Estimates from a network trained on simulations for real and hypothetical materials:

ML-r²SCAN with HSE06 band edges predicts that a missing copper atom (v_Cu) in CuInSeS (space group Cc) (growth conditions giving the lowest defect formation energy) (remark: further charges may be stable) has a defect formation energy at mid-gap of 0.25 eV.
ML-r²SCAN with HSE06 band edges predicts that a magnesium dopant on an indium site (Mg_In) in Ag2ZnIn2Se5 (space group Cm) (remark: further charges may be stable) has a transition level ε(-/0) measured from the VBM of 0.07 eV.
ML-r²SCAN+rVV10 gives a neutral missing copper atom (v_Cu) in Cu2ZnSnTeSe3 (space group Cm) (Cu-rich growth conditions) a ΔEf of 0.22 eV.
ML-r²SCAN gives half-Heusler ScPtBi a high-frequency dielectric constant of 21.8.
ML-r²SCAN+rVV10 predicts that MoSi2N4 monolayer/TaS2 has a work of separation without relaxation of 0.32 J/m2.
ML-r²SCAN+rVV10 gives amorphous Al39Si28B24Zr9 oxynitride with 52% N (remark: a learned potential made the glass) a modulus of elasticity in tension of 155 GPa.
ML-r²SCAN predicts that a dilute Si solute in Pd (space group Fm-3m) has a dissolution energy from the elemental solute of -1.83 eV.
ML-HSE predicts that the (1 1 0) YMnInS3 surface (space group Pnma) (from the bulk band edges) has an ionisation energy of 5.49 eV.